Estimated by a model fitted to DFT

estimated r2SCAN+rVV10 predicts that CuInSe2(110) (I-42d)/NaCl(110) (Fm-3m) has a work of separation of 0.6 J/m². estimated r2SCAN+rVV10 gives YPt2(110) (Fd-3m)/CoSb3(110) (Im-3) (remark: this method failed a lab check: work of separation) a work of separation of 2.5 J/m². estimated r2SCAN+rVV10 predicts that I4/m Zr5Te4(100) on P213 FeSi(110) (remark: this method failed a lab check: work of separation) has a work of separation of 1.9 J/m². estimated r2SCAN+rVV10 gives LaPt2(111) (Fd-3m)/AuSn4(010) (Ccce) a work of separation of 2.3 J/m². estimated r2SCAN+rVV10 gives Pd2Ge(10-10) (P-62m)/ZrNi3(10-10) (P63/mmc) a work of separation of 3.5 J/m². estimated r2SCAN+rVV10 gives Ti2O(01-11) (P-3m1)/Re(10-11) (P63/mmc) a work of separation of 4.5 J/m². estimated r2SCAN+rVV10 gives Y2GeO5(20-1) (C2/c)/YOF(0001) (R-3m) a work of separation of 1.2 J/m². estimated r2SCAN+rVV10 gives KO(110) (Cmce)/Ag2O(110) (Pn-3m) a work of separation of 1.1 J/m². estimated r2SCAN+rVV10 gives RbTmO2(10-14) (R-3m)/K3OI(110) (Pm-3m) a work of separation of 0.3 J/m². estimated r2SCAN+rVV10 predicts that Ta2Se3(10-1) (P21/m)/Co2B(101) (I4/mcm) has a work of separation of 1.5 J/m². estimated r2SCAN+rVV10 predicts that ThN(100) (Fm-3m)/Ca3BN3(110) (P4/mmm) (remark: this method failed a lab check: work of separation) has a work of separation of 1.6 J/m². estimated r2SCAN+rVV10 predicts that CaAgAs(0001) (P-62m)/Ba2PbO4(112) (I4/mmm) has a work of separation of 1.6 J/m².